Estimates for ideal, clean interfaces

ML-r2SCAN+rVV10 predicts that TlCl(110) on an AlP(100) substrate has a work of separation of 0.89 J/m².
ML-r2SCAN+rVV10 gives MgF2(110) on a BaCeO3(001) substrate a work of separation of 1.49 J/m².
ML-r2SCAN+rVV10 predicts that BiAlO3(11-20) on an YNiSb(110) substrate has a work of separation of 2.21 J/m².
ML-r2SCAN+rVV10 predicts that NbRu(101) on a Hf3AlN(010) substrate has a work of separation of 4.52 J/m².
ML-r2SCAN+rVV10 gives Fe(111) on a Pt2B(0001) substrate a work of separation of 3.6 J/m².
ML-r2SCAN+rVV10 predicts that Nb3Al2C(110) on a SrY2O4(001) substrate (remark: this method failed a lab check: work of separation) has a work of separation of 1.65 J/m².
ML-r2SCAN+rVV10 gives LaZn(110) on a BaAgP(10-10) substrate (remark: this method failed a lab check: work of separation) a work of separation of 1.21 J/m².
ML-r2SCAN+rVV10 gives B13C2(01-12) on an AlN(11-20) substrate (remark: this method failed a lab check: work of separation) a work of separation of 3.26 J/m².
ML-r2SCAN+rVV10 predicts that a Cd(0001)/WSi2(001) stack (remark: this method has passed no lab check, and failed one on pairs that react) has a work of separation of 1.58 J/m².
ML-r2SCAN+rVV10 gives ScAlO3(100) on a SiO2(100) (I-42d) substrate a work of separation of 3.29 J/m².
ML-r2SCAN+rVV10 predicts that IrGe(101) on a XeF3(10-1) substrate (remark: this method failed a lab check: work of separation) has a work of separation of 2.8 J/m².
ML-r2SCAN+rVV10 predicts that Hf3Al3C5(0001) on a RbErO2(10-14) substrate (remark: this method failed a lab check: work of separation) has a work of separation of 1.44 J/m².